Estimated by a model fitted to DFT

{"compound": "α-Al2O3", "space_group": "R-3c", "system": "Sb substituting for Al adjacent to interstitial Fe", "method": "ML-predicted HSE06", "remark": "shallow levels aren't counted", "transition level for 0/-1 relative to the VBM [eV]": 6.8}
{"compound": "4H-SiC", "system": "Mo substituting for Si next to a single Cl atom replacing C", "method": "ML-predicted HSE06", "remark": "shallow levels aren't counted", "ε(+1/-1) − E_V [eV]": 2.57}
{"compound": "wurtzite GaN", "system": "nearest-neighbor pair of an extra, interstitial Ga atom and a Hf_Ga substitution", "method": "ML-HSE06", "stabilization energy of the pair in Hf_Ga(+1) + Ga_i(+3) → Hf_Ga–Ga_i(+4) [eV]": -1.05}
{"compound": "ZnSe", "system": "Ge_int carrying total charge 0, zinc-blende", "method": "ML-estimated r2SCAN", "migration barrier [eV]": 0.62}
{"compound": "rutile TiO2", "system": "Zr on Ti's site next to a vacancy of Ti", "method": "ML-estimated HSE06", "binding energy when E_F lies at mid-gap [eV]": -0.05}
{"compound": "tetragonal SrTiO3", "system": "Cr atom at an interstitial site beside a S atom occupying an O site", "method": "ML-predicted HSE06", "association energy for S_O(0) + Cr_i(+1) → S_O–Cr_i(+1) [eV]": 0.11}
{"compound": "bixbyite In2O3", "system": "one K atom in place of a host In atom as a nearest neighbour of Zn occupying one In site", "method": "ML-estimated HSE06", "neutral-state association energy [eV]": 1.36}
{"compound": "bulk hexagonal BN", "system": "Be on B's site next to Sr on B's site", "method": "ML-HSE06", "binding energy of the neutral pair [eV]": 2.54}